Estimated by a model fitted to DFT

Within estimated hybrid DFT (HSE06), the (Mo_Zr–Sc_Zr) defect complex in m-ZrO₂ is found to have a binding energy (positive if they attract) (Mo_Zr(+1) + Sc_Zr(-1) → Mo_Zr–Sc_Zr(0)) of 0.3 eV.

The (N_O–Sr_Al) defect complex in alpha-Al₂O₃ was studied in estimated hybrid DFT (HSE06), where its binding energy (positive if they attract) (N_O(-1) + Sr_Al(-1) → N_O–Sr_Al(-2)) equals -1.01 eV.

The (Br_O–S_O) defect complex in wurtzite ZnO (space group P6₃mc) was studied in ML-hybrid DFT (HSE06), where its binding energy (positive if they attract) (Br_O(+1) + S_O(0) → Br_O–S_O(+1)) equals -0.02 eV.

The (Nb_Ga–V_Ga) defect complex in zinc blende GaAs (space group F4̄3m) was studied in ML-predicted hybrid DFT (HSE06), where its binding energy (positive if they attract) (between neutral defects) equals 1.7 eV.

Ag on Si's site next to S on Si's site in diamond cubic Si (space group Fd-3m) was studied in ML-estimated hybrid DFT (HSE06), where its binding energy (positive if they attract) (Ag_Si(-1) + S_Si(0) → Ag_Si–S_Si(-1)) equals 2.27 eV.

The (As_C–Fᵢ) defect complex in diamond (C) was studied in surrogate hybrid DFT (HSE06), where its binding energy (positive if they attract) (between neutral defects) equals 5.98 eV.

Within estimated hybrid DFT (HSE06), the (Se_Si–Kᵢ) defect complex in 4H-SiC is found to have a binding energy (positive if they attract) (Se_Si(+2) + K_i(+1) → Se_Si–K_i(+3)) of -0.91 eV.

The (In_Zn–Mg_Zn) defect complex in sphalerite ZnSe was studied in ML-hybrid DFT (HSE06), where its binding energy (positive if they attract) (In_Zn(+1) + Mg_Zn(0) → In_Zn–Mg_Zn(+1)) equals 0.05 eV.

Within ML-hybrid DFT (HSE06), the (Sn_Ga–Cᵢ) defect complex in wurtzite GaN is found to have a binding energy (positive if they attract) (Fermi level at mid-gap) of -0.34 eV.

The (Si_Be–Nᵢ) defect complex in wurtzite BeO (space group P6₃mc) was studied in ML-hybrid DFT (HSE06), where its binding energy (positive if they attract) (Si_Be(-2) + N_i(-3) → Si_Be–N_i(-5)) equals 0 eV.

The (Br_O–Ti_Hf) defect complex in m-HfO₂ was studied in ML-hybrid DFT (HSE06), where its binding energy (positive if they attract) (Fermi level at mid-gap) equals 0.67 eV.

Within surrogate hybrid DFT (HSE06), the (Li_Al–Fᵢ) defect complex in zinc blende AlAs (space group F4̄3m) is found to have a binding energy (positive if they attract) (Li_Al(-2) + F_i(-1) → Li_Al–F_i(-3)) of -0.54 eV.

Re on Si's site next to a vacancy of Zr in ZrSiO4 (space group I41/amd) was studied in ML-predicted hybrid DFT (HSE06), where its binding energy (positive if they attract) (Re_Si(+2) + v_Zr(-4) → Re_Si–v_Zr(-2)) equals 3.15 eV.

Within ML-hybrid DFT (HSE06), the (Ca_Si–Hᵢ) defect complex in α-quartz SiO₂ is found to have a binding energy (positive if they attract) (Ca_Si(-1) + H_i(+1) → Ca_Si–H_i(0)) of 2.79 eV.

Ca on Ga's site next to interstitial F in zinc-blende GaP (space group F-43m) was studied in surrogate hybrid DFT (HSE06), where its binding energy (positive if they attract) (between neutral defects) equals 1.43 eV.

Within ML-predicted hybrid DFT (HSE06), Cu on W's site next to N on Se's site in 2H-WSe2 (space group P63/mmc) is found to have a binding energy (positive if they attract) (between neutral defects) of 0.25 eV.

Within estimated hybrid DFT (HSE06), the (Cuᵢ–Naᵢ) defect complex in rutile GeO₂ (space group P4₂/mnm) is found to have a binding energy (positive if they attract) (Cu_i(0) + Na_i(+1) + e⁻ → Cu_i–Na_i(0)) of 0.57 eV.

Within ML-predicted hybrid DFT (HSE06), the (C_O–In_Mg) defect complex in Mg1 O1 (space group Fm3̄m) is found to have a binding energy (positive if they attract) (Fermi level at mid-gap) of 1 eV.

Lu on Mo's site next to a vacancy of S in 2H-MoS2 (space group P63/mmc) was studied in ML-predicted hybrid DFT (HSE06), where its binding energy (positive if they attract) (Lu_Mo(-1) + v_S(-1) → Lu_Mo–v_S(-2)) equals -0.2 eV.

Within surrogate hybrid DFT (HSE06), Sb on Al's site next to Se on N's site in wurtzite AlN (space group P63mc) is found to have a binding energy (positive if they attract) (Sb_Al(0) + Se_N(0) → Sb_Al–Se_N(0)) of 1.28 eV.

Within ML-predicted hybrid DFT (HSE06), the (Ca_Si–Hᵢ) defect complex in sinoite (Si₂N₂O) is found to have a binding energy (positive if they attract) (Ca_Si(0) + H_i(+1) → Ca_Si–H_i(+1)) of 1.58 eV.

The (Fe_Ga–Zr_In) defect complex in Ga1 In1 O4 Zn1 (space group P2/m) (an ordered alloy) was studied in estimated hybrid DFT (HSE06), where its binding energy (positive if they attract) (between neutral defects) equals 0.69 eV.

Within surrogate hybrid DFT (HSE06), the (S_O–Fᵢ) defect complex in beta-Ga₂O₃ (space group C2/m) is found to have a binding energy (positive if they attract) (between neutral defects) of 0.83 eV.

Sb on Hf's site next to Ta on Hf's site in HfSiO4 (space group I41/amd) was studied in surrogate hybrid DFT (HSE06), where its binding energy (positive if they attract) (Sb_Hf(-2) + Ta_Hf(-2) → Sb_Hf–Ta_Hf(-4)) equals -0.33 eV.

Within estimated hybrid DFT (HSE06), the (P_O–Si_Zr) defect complex in Hf1 O4 Zr1 (space group Pc) (an ordered alloy) is found to have a binding energy (positive if they attract) (P_O(-1) + Si_Zr(0) → P_O–Si_Zr(-1)) of 1.39 eV.

The (Re_In–Zr_In) defect complex in ZB InP was studied in estimated hybrid DFT (HSE06), where its binding energy (positive if they attract) (Re_In(0) + Zr_In(+1) → Re_In–Zr_In(+1)) equals 0.09 eV.

The (Ca_Sr–Hᵢ) defect complex in antiferrodistortive SrTiO₃ was studied in estimated hybrid DFT (HSE06), where its binding energy (positive if they attract) (between neutral defects) equals -0.07 eV.